Machine-learning estimates for possibly hypothetical materials (not simulated directly)

According to ML-r2SCAN meta-GGA, a (001)-oriented surface of SrGa₂O₄ (strontium gallate) in Pnma, No. 62 has a surface energy σ of 1.03 J m-2. According to ML-r2SCAN meta-GGA, the Li₂In₃AgHg₆Se₄O₈(001) surface in P2₁/m, No. 11 has a surface energy σ of 0.28 J m-2. According to ML-DFT (PBEsol), the CuFe₅N₄(112) surface in P4̄m2, No. 115 has a surface energy σ of 1.46 J m-2. At the ML-r2SCAN meta-GGA level, the TlSbTe₃(101̄4) surface in R3̄, No. 148 shows a surface energy σ of 0.16 J m-2. According to ML-r2SCAN+U, a (010)-oriented surface of BeTiO₃ (beryllium titanate) in Pc, No. 7 has a surface energy σ of 1.26 J m-2. At the ML-r2SCAN meta-GGA level, the Ir₂Pd(123) surface in Immm, No. 71 shows a surface energy σ of 2.12 J m-2. At the ML-r2SCAN meta-GGA level, the Bi₆Se₈S(101̄4) surface in R3̄, No. 148 shows a surface energy σ of 0.24 J m-2. At the ML-r2SCAN+rVV10 level, the BaYZrNbO₆(331) surface in F4̄3m, No. 216 shows a surface energy σ of 1.43 J m-2.